* Pb₃Zr₅N [No. 193], (10-10)-oriented surface: ML-RPBE DFT (RPBE) adsorption energy for O* -2.35 eV
* AlV₁₅Ge₁₆ [No. 8]: ML-r2SCAN shear modulus μ 90 GPa
* ZnBe₃Ta₂ [No. 194], (11-20)-oriented surface: ML-r²SCAN+rVV10 work function Φ 4.80 eV
* Mn₃TcPo₄ [No. 50]: ML-r²SCAN+rVV10 (remark: without LO-TO splitting) highest phonon wavenumber at q = 0 (without LO–TO splitting) 237 1/cm
* V₂PtO₅ [No. 15]: ML-HSE06 predicted band gap 1.31 eV
* K₃Sb₇O₉S₃ [No. 173]: ML-r2SCAN (remark: without LO-TO splitting) highest phonon wavenumber at q = 0 (without LO–TO splitting) 736 1/cm
* Cu₆Ca₅NaP₅Te [No. 8], neutral P-site vacancy (VP), P-rich limit: ML-r2SCAN formation energy 3.17 eV
* Ba₀.₅Sr₀.₅Sn₀.₂₅Ge₀.₇₅O₃/Pb₀.₅Sr₀.₅HfO₃ heterojunction grown on PrScO₃(001): an ML model of a dielectric-dependent hybrid with spin–orbit coupling (remark: this method failed a lab check) conduction-band edge of Sr₀.₅Pb₀.₅HfO₃ above that of Ba₀.₅Sr₀.₅Sn₀.₂₅Ge₀.₇₅O₃ 2.85 eV